{"formula": "As12Ge88 glass", "xc": "ML-r2SCAN+D3", "remark": "a learned potential made the glass", "ΔE_form [eV per atom]": -0.11}
{"formula": "amorphous Si53Mg34Y13 oxide", "xc": "ML-r²SCAN", "remark": "a learned potential made the glass", "ΔE_form [eV per atom]": -3.05}
{"formula": "amorphous Y76Si20Mg4 oxide", "xc": "ML-r²SCAN", "remark": "a learned potential made the glass", "ΔE_form [eV per atom]": -3.47}
{"formula": "amorphous Ge40Ta35Mg25 oxide", "xc": "ML-r²SCAN", "remark": "a learned potential made the glass", "ΔE_form [eV per atom]": -2.61}
{"formula": "As22Ge19Ga14Te35Se10 glass", "xc": "ML-r2SCAN+D3", "remark": "a learned potential made the glass", "ΔE_form [eV per atom]": -0.07}
{"formula": "amorphous Si9Ge9Se55S27", "xc": "ML-r2SCAN+D3", "remark": "a learned potential made the glass", "ΔE_form [eV per atom]": -0.15}
{"formula": "Si18Sb15Te46Se21 glass", "xc": "ML-r2SCAN+D3", "remark": "a learned potential made the glass", "ΔE_form [eV per atom]": -0.10}
{"formula": "Si0.5Al0.44Y0.06O1.273N0.318 glass", "xc": "ML-r²SCAN", "remark": "a learned potential made the glass", "ΔE_form [eV per atom]": -2.63}
{"formula": "60.8MgO–17Al2O3–22.2GeO2 glass (mol%)", "xc": "ML-r²SCAN", "remark": "a learned potential made the glass", "ΔE_form [eV per atom]": -2.76}
{"formula": "66.3SiO2–28.4SrO–5.3Ta2O5 glass (mol%)", "xc": "ML-r²SCAN", "remark": "a learned potential made the glass", "ΔE_form [eV per atom]": -3.04}
{"formula": "amorphous Al54Si42Ti4 oxide", "xc": "ML-r²SCAN", "remark": "a learned potential made the glass", "ΔE_form [eV per atom]": -3.02}
{"formula": "88.9SiO2–11.1Al2O3 glass (mol%)", "xc": "ML-r²SCAN", "remark": "a learned potential made the glass", "ΔE_form [eV per atom]": -2.93}